Please note that all values here are machine-learned estimates of the indicated method's results, not actual calculations or measurements. Some random noise has been added.

With exchange and correlation described by surrogate HSE, the binding energy E_b for neutral pair from neutral constituents (> 0 is attractive) for a nearest-neighbor Au_Ge–Co_i pair in zinc blende Si0.5Ge0.5 (alloy in an ordered configuration) is about 1.23 eV.
Our surrogate r²SCAN estimate of the relaxed separation energy per unit area for the Ni (111)-on-VN (110) interface carrying O at 0.17 monolayer coverage (remark: not checked against measurements) is 2.0 J m-2.
The surrogate HSE prediction for the sequential binding energy (energy with which the preformed neutral cluster holds one further neutral interstitial) of a single B interstitial trapped by the dopant-decorated vacancy AlV in diamond cubic elemental silicon (Fd-3m) is 6.23 eV.
As for the P–Si complex (P_O–Si_Cu) in cuprite Cu2O, the association energy (neutral pair from neutral constituents, > 0 is attractive) with surrogate HSE comes out at 1.1 eV.
Within the surrogate HSE approximation, the interstitial binding energy (relative to the existing neutral cluster and a distant neutral interstitial, positive if bound) for a single SnV defect in diamond cubic elemental silicon (#227) after capturing a single C interstitial takes the value 5.1 eV.
Based on surrogate r²SCAN+rVV10, the interfacial work of separation for Ag (001) on PtCoO2 (01-12) with 4.6e14 atoms/cm² of F where the two meet (remark: this method has passed no lab check, and failed one on pairs that react) is estimated at 1.84 J m-2.
As for Ru on the W sublattice and an added Nb atom on top of the layer side by side in 1L-WSe2, the neutral-pair binding energy with surrogate HSE comes out at 2.9 eV.
